# A fitted model's guesses for known or invented materials (not calculations)

Within ML-r2SCAN+rVV10, the (010) surface plane of Tl4As4OS7 (P1, no. 1) is found to have a surface energy of 0.27 J/m².
Within ML-r2SCAN+U, Li2Co3(P2O7)2 (P-1, no. 2) is found to have a predicted band gap of 3.46 eV.
Within ML-r²SCAN, the (100) surface plane of Ti4Mn2N (I4_1/amd, no. 141) is found to have a work function of 3.76 eV.
an amorphous SiO2–HfO2 dielectric stack incorporating a layer of Na–Sn–O with cation fractions of 75% Na and 25% Sn was studied in ML-r²SCAN (remark: a learned potential made the glass; this method failed a lab check; the HfO2 is largely crystalline), where its threshold shift equals -1.262 V.
crystalline Zr3Hf in contact with ZrO2 was studied in ML-r²SCAN (remark: a learned potential made the glass), where its unrelaxed work of separation equals 4.42 J/m².
Within ML-r2SCAN+rVV10, amorphous Ga20Se67Te13 (remark: a learned potential made the glass) is found to have a density of 4.70 g/cm³.
PdSe (P63/mmc) was studied in ML-r2SCAN+rVV10, where its bulk modulus equals 120 GPa.
Mn3Al2InTe6 (R3m, no. 160) was studied in ML-r2SCAN+rVV10, where its bulk modulus equals 28.0 GPa.
Within ML-r²SCAN, the (201) surface plane of Ho2ScSi2 (P4/mbm, no. 127) is found to have a work function of 3.66 eV.
Within ML-r²SCAN, LaAgGe2S6 (C2/c, no. 15) is found to have a mean electron mass of 0.99 electron masses.
glassy Al0.64Mg0.22Zr0.14O1.46 was studied in ML-r²SCAN (remark: a learned potential made the glass), where its static dielectric constant equals 10.8.
Mg2Nb17Fe8Tc6W3 (R-3m, no. 166) was studied in ML-r²SCAN, where its bulk modulus equals 189 GPa.
Within ML-r²SCAN, the Hf2Cu/Si (001) interface, with segregated Sb is found to have an interface energy of 0.16 J/m².
amorphous Ge12Si3Se85 was studied in ML-r2SCAN+D3 (remark: a learned potential made the glass), where its formation energy equals -0.05 eV/atom.
Within an ML model of a dielectric-dependent hybrid + spin-orbit coupling, the β-Al0.25In0.5Ga1.25O3/β-AlxIn1−xGaO3 (x = 0.5) interface, pseudomorphic on β-Al0.5In0.5GaO3(010) (remark: this method failed a lab check) is found to have a hole barrier from the first layer into the second of -0.07 eV.
Within ML-r2SCAN+rVV10, glassy Ta0.75Ga0.25O2.25 (remark: a learned potential made the glass) is found to have a Young's modulus of 89 GPa.